Predictions of a model fitted to DFT for possibly hypothetical materials (not simulated directly)

an ML model of a dielectric-dependent hybrid with spin–orbit coupling predicts that the CaSnO3/BiYO3 heterojunction, coherently strained to (001)-oriented PbHf0.75Sn0.25O3 (remark: this method failed a lab check) has a band offset CBM(BiYO3) − CBM(CaSnO3) of 0.98 eV.

an ML model of a dielectric-dependent hybrid with spin–orbit coupling predicts that the SrZrO3/BiAl0.5Y0.5O3 heterojunction, coherently strained to (001)-oriented YLuO3 (remark: this method failed a lab check) has a band offset CBM(BiAl0.5Y0.5O3) − CBM(SrZrO3) of -1.46 eV.

an ML model of a dielectric-dependent hybrid with spin–orbit coupling gives the SrHfO3/YLuO3 heterojunction, coherently strained to (001)-oriented PbHfO3 (remark: this method failed a lab check) a band offset CBM(YLuO3) − CBM(SrHfO3) of 0.75 eV.

an ML model of a dielectric-dependent hybrid with spin–orbit coupling predicts that La0.5Y0.5Al0.75In0.25O3/PbZrO3 on LaScO3(001) (remark: this method failed a lab check) has a band offset CBM(PbZrO3) − CBM(La0.5Y0.5Al0.75In0.25O3) of -2.06 eV.

an ML model of a dielectric-dependent hybrid with spin–orbit coupling predicts that the BaZrO3/La0.5Bi0.5InO3 heterojunction, coherently strained to (001)-oriented NaTa0.25Nb0.75O3 (remark: this method failed a lab check) has a band offset CBM(La0.5Bi0.5InO3) − CBM(BaZrO3) of -0.03 eV.

an ML model of a dielectric-dependent hybrid with spin–orbit coupling gives PbZr0.25Ti0.75O3/LaGaO3 on SrTiO3(001) (remark: this method failed a lab check) a band offset CBM(LaGaO3) − CBM(PbZr0.25Ti0.75O3) of 2.15 eV.

an ML model of a dielectric-dependent hybrid with spin–orbit coupling predicts that the LaGa0.25Sc0.75O3/LaAl0.5Lu0.5O3 heterojunction, coherently strained to (001)-oriented PrScO3 (remark: this method failed a lab check) has a band offset CBM(LaAl0.5Lu0.5O3) − CBM(LaGa0.25Sc0.75O3) of 0.32 eV.

an ML model of a dielectric-dependent hybrid with spin–orbit coupling predicts that PbSnO3/PbHf0.75Ti0.25O3 on PbHf0.75Ti0.25O3(001) (remark: this method failed a lab check) has a band offset CBM(PbHf0.75Ti0.25O3) − CBM(PbSnO3) of 0.57 eV.

an ML model of a dielectric-dependent hybrid with spin–orbit coupling gives Ba0.5Sr0.5Sn0.25Ge0.75O3/K0.5Na0.5TaO3 on PrScO3(001) (remark: this method failed a lab check) a band offset CBM(K0.5Na0.5TaO3) − CBM(Ba0.5Sr0.5Sn0.25Ge0.75O3) of 1.53 eV.

an ML model of a dielectric-dependent hybrid with spin–orbit coupling gives the β-Al0.25In0.5Ga1.25O3/β-Al0.75In0.25GaO3 heterojunction, coherently strained to (001)-oriented β-Ga2O3 (remark: this method failed a lab check) a band offset CBM(β-Al0.75In0.25GaO3) − CBM(β-Al0.25In0.5Ga1.25O3) of 0.63 eV.

an ML model of a dielectric-dependent hybrid with spin–orbit coupling predicts that the KNb0.5Sb0.5O3/PbZr0.5Hf0.5O3 heterojunction, coherently strained to (001)-oriented GdScO3 (remark: this method failed a lab check) has a band offset CBM(PbZr0.5Hf0.5O3) − CBM(KNb0.5Sb0.5O3) of -0.18 eV.

an ML model of a dielectric-dependent hybrid with spin–orbit coupling predicts that the La0.5Y0.5Sc0.75Lu0.25O3/La0.5Y0.5ScO3 heterojunction, coherently strained to (001)-oriented SrTiO3 (remark: this method failed a lab check) has a band offset CBM(La0.5Y0.5ScO3) − CBM(La0.5Y0.5Sc0.75Lu0.25O3) of -0.13 eV.

an ML model of a dielectric-dependent hybrid with spin–orbit coupling predicts that the BaHf0.5Ti0.5O3/BaHf0.5Sn0.5O3 heterojunction, coherently strained to (001)-oriented BaHf0.25Sn0.75O3 (remark: this method failed a lab check) has a band offset CBM(BaHf0.5Sn0.5O3) − CBM(BaHf0.5Ti0.5O3) of 2.14 eV.

an ML model of a dielectric-dependent hybrid with spin–orbit coupling gives the β-(Al0.375Ga0.625)2O3/β-Al0.5In0.25Ga1.25O3 heterojunction, coherently strained to (−201)-oriented β-Ga2O3 (remark: this method failed a lab check) a band offset CBM(β-Al0.5In0.25Ga1.25O3) − CBM(β-Al0.75Ga1.25O3) of -0.30 eV.

an ML model of a dielectric-dependent hybrid with spin–orbit coupling predicts that the β-Al0.75In0.25GaO3/β-Al0.5In0.25Ga1.25O3 heterojunction, coherently strained to (001)-oriented β-Al0.75In0.25GaO3 (remark: this method failed a lab check) has a band offset CBM(β-Al0.5In0.25Ga1.25O3) − CBM(β-Al0.75In0.25GaO3) of -0.24 eV.

an ML model of a dielectric-dependent hybrid with spin–orbit coupling gives the Sr0.5Pb0.5SnO3/Sr0.5Pb0.5HfO3 heterojunction, coherently strained to (001)-oriented BaZr0.75Ti0.25O3 (remark: this method failed a lab check) a band offset CBM(Sr0.5Pb0.5HfO3) − CBM(Sr0.5Pb0.5SnO3) of 1.52 eV.

an ML model of a dielectric-dependent hybrid with spin–orbit coupling gives the SrSnO3/LaScO3 heterojunction, coherently strained to (001)-oriented Ba0.5Pb0.5SnO3 (remark: this method failed a lab check) a band offset CBM(LaScO3) − CBM(SrSnO3) of 2.60 eV.

an ML model of a dielectric-dependent hybrid with spin–orbit coupling predicts that the β-Al1.25In0.5Ga0.25O3/β-Al0.5In0.25Ga1.25O3 heterojunction, coherently strained to (010)-oriented β-Ga2O3 (remark: this method failed a lab check) has a band offset CBM(β-Al0.5In0.25Ga1.25O3) − CBM(β-Al1.25In0.5Ga0.25O3) of -0.17 eV.

an ML model of a dielectric-dependent hybrid with spin–orbit coupling predicts that the β-Ga2O3/β-AlIn0.25Ga0.75O3 heterojunction, coherently strained to (001)-oriented β-Al2O3 (remark: this method failed a lab check) has a band offset CBM(β-AlIn0.25Ga0.75O3) − CBM(β-Ga2O3) of 0.53 eV.

an ML model of a dielectric-dependent hybrid with spin–orbit coupling gives the NaTaO3/Ba0.5Pb0.5TiO3 heterojunction, coherently strained to (001)-oriented LSAT (remark: this method failed a lab check) a band offset CBM(Ba0.5Pb0.5TiO3) − CBM(NaTaO3) of -0.61 eV.

an ML model of a dielectric-dependent hybrid with spin–orbit coupling gives the K0.5Na0.5TaO3/CaSnO3 heterojunction, coherently strained to (001)-oriented LaAl0.75In0.25O3 (remark: this method failed a lab check) a band offset CBM(CaSnO3) − CBM(K0.5Na0.5TaO3) of 0.70 eV.

an ML model of a dielectric-dependent hybrid with spin–orbit coupling predicts that the KSbO3/LaScO3 heterojunction, coherently strained to (001)-oriented LaInO3 (remark: this method failed a lab check) has a band offset CBM(LaScO3) − CBM(KSbO3) of 3.95 eV.

an ML model of a dielectric-dependent hybrid with spin–orbit coupling gives the SrHf0.5Sn0.5O3/AgTaO3 heterojunction, coherently strained to (001)-oriented KTa0.25Nb0.75O3 (remark: this method failed a lab check) a band offset CBM(AgTaO3) − CBM(SrHf0.5Sn0.5O3) of -2.43 eV.

an ML model of a dielectric-dependent hybrid with spin–orbit coupling predicts that PbZr0.75Ti0.25O3/K0.5Na0.5NbO3 on LSAT(001) (remark: this method failed a lab check) has a band offset CBM(K0.5Na0.5NbO3) − CBM(PbZr0.75Ti0.25O3) of -0.99 eV.

an ML model of a dielectric-dependent hybrid with spin–orbit coupling gives the SrSn0.75Ge0.25O3/Na0.5Ag0.5SbO3 heterojunction, coherently strained to (001)-oriented SrTiO3 (remark: this method failed a lab check) a band offset CBM(Na0.5Ag0.5SbO3) − CBM(SrSn0.75Ge0.25O3) of -1.67 eV.

an ML model of a dielectric-dependent hybrid with spin–orbit coupling gives the PbTiO3/K0.5Ag0.5NbO3 heterojunction, coherently strained to (001)-oriented CaTiO3 (remark: this method failed a lab check) a band offset CBM(K0.5Ag0.5NbO3) − CBM(PbTiO3) of -0.52 eV.

an ML model of a dielectric-dependent hybrid with spin–orbit coupling predicts that the β-Al0.5In0.5GaO3/β-Al0.5In0.25Ga1.25O3 heterojunction, coherently strained to (001)-oriented β-Al1.25In0.5Ga0.25O3 (remark: this method failed a lab check) has a band offset CBM(β-Al0.5In0.25Ga1.25O3) − CBM(β-Al0.5In0.5GaO3) of 0.22 eV.

an ML model of a dielectric-dependent hybrid with spin–orbit coupling predicts that YScO3/LaAl0.5Y0.5O3 on SrTiO3(001) (remark: this method failed a lab check) has a band offset CBM(LaAl0.5Y0.5O3) − CBM(YScO3) of -0.09 eV.

an ML model of a dielectric-dependent hybrid with spin–orbit coupling predicts that the KNbO3/KTa0.75Nb0.25O3 heterojunction, coherently strained to (001)-oriented SrTiO3 (remark: this method failed a lab check) has a band offset CBM(KTa0.75Nb0.25O3) − CBM(KNbO3) of 0.44 eV.

an ML model of a dielectric-dependent hybrid with spin–orbit coupling gives the β-Al1.25In0.5Ga0.25O3/β-Al0.25In0.25Ga1.5O3 heterojunction, coherently strained to (001)-oriented β-Al0.75In0.5Ga0.75O3 (remark: this method failed a lab check) a band offset CBM(β-Al0.25In0.25Ga1.5O3) − CBM(β-Al1.25In0.5Ga0.25O3) of -0.44 eV.

an ML model of a dielectric-dependent hybrid with spin–orbit coupling predicts that the β-(Al0.375Ga0.625)2O3/β-Al0.5In0.25Ga1.25O3 heterojunction, coherently strained to (−201)-oriented β-Al0.25In0.25Ga1.5O3 (remark: this method failed a lab check) has a band offset CBM(β-Al0.5In0.25Ga1.25O3) − CBM(β-Al0.75Ga1.25O3) of -0.25 eV.

an ML model of a dielectric-dependent hybrid with spin–orbit coupling predicts that CaHfO3/NaSbO3 on CaTiO3(001) (remark: this method failed a lab check) has a band offset CBM(NaSbO3) − CBM(CaHfO3) of -3.56 eV.